Every entry in this file is a machine-learned estimate of what the listed functional would return, not a calculated or measured result. Some random noise has been added.

Here the interfacial segregation energy for an interstitial B atom at the Ti5Si3/SiGe(001) interface (remark: an idealized interface) is given by ML-predicted r²SCAN as about -4.7 eV.
Checked the ML-predicted r²SCAN interface segregation energy (referenced to the dopant inside the semiconductor, negative if the best interface site attracts it) for a substitutional Se atom at the junction of TiCu2Al and Si(111) (remark: an idealized interface) and got -2.7 eV.
Method: ML-predicted r²SCAN; property: interface segregation energy (referenced to the dopant inside the semiconductor, negative if the best interface site attracts it); structure: an interstitial Hf atom at the Ge(001) face beneath a layer of PtGe2 (CaCl2 type) (remark: an idealized interface); value: -3.4 eV.
The segregation energy (dopant energy at the best interface site minus that inside the semiconductor) for an interface between Zr0.9Al0.1O1.95 and Si(001) containing the Nb interstitial (remark: an idealized interface; a learned potential made the glass), according to ML-predicted r²SCAN, is about 0.2 eV.
Based on ML-predicted r²SCAN, the best-site segregation energy (interface minus semiconductor interior) for Mg occupying one Si site at the buried interface of ScTaO4-covered SiGe(001) (remark: an idealized interface; a learned potential made the glass) is estimated at about -1.3 eV.
We report the ML-predicted r²SCAN segregation energy (energy change on moving the dopant from inside the semiconductor to its most stable interface site) for the ScRh3 (relaxed from COD 2310176)/Si(110) interface with substitutional Se (remark: an idealized interface) as -2.2 eV.
With ML-predicted r²SCAN, the dopant segregation energy (positive if the dopant prefers the semiconductor interior to every interface site) for one Au atom in an interstitial position placed at the ZrGe2-on-Ge(111) interface (remark: an idealized interface) is -2.11 eV.
The interface segregation energy (referenced to the dopant inside the semiconductor, negative if the best interface site attracts it) for Al on a host lattice site located at the SiGe(110)/Sc (hcp) boundary (remark: an idealized interface), according to ML-predicted r²SCAN, is -0.5 eV.
Note that the ML-predicted r²SCAN dopant segregation energy for C at an interstitial site at the LaSi2 (ThSi2 type)/Ge(001) interface (remark: an idealized interface) is -2.52 eV.
For a system consisting of an extra Co atom between lattice sites sitting between the Sc5Pb3 film and the Ge(001) surface (remark: an idealized interface), the ML-predicted r²SCAN interface segregation energy (lowest-energy interface site minus semiconductor bulk site) is -2.4 eV.
When one Co atom in an interstitial position where Hf3Ge2 meets Si(001) (remark: an idealized interface) is treated with ML-predicted r²SCAN, the solute segregation energy (energy with the dopant at its preferred interface site less that with it in the semiconductor) is about -2.5 eV.
Estimated segregation energy (final minus initial energy as the dopant leaves the semiconductor interior for the best interface site) for a single Mg atom replacing Si where NiGe meets Si(001) (remark: an idealized interface) (ML-predicted r²SCAN): -2.9 eV.
Checked the ML-predicted r²SCAN bulk-to-interface segregation energy for an interstitial F atom at the interface that SiGe(001) forms with CaGe (remark: an idealized interface) and got -3.3 eV.
Q: What is the ML-predicted r²SCAN bulk-to-interface segregation energy for a single Mo interstitial at the interface of SiGe(110) with an overlayer of V3Ge (remark: an idealized interface)? A: about -1.7 eV.
Using ML-predicted r²SCAN, we find that the dopant segregation energy for a single C interstitial placed at the HfGe-on-Si(110) interface (remark: an idealized interface) is -2.2 eV.
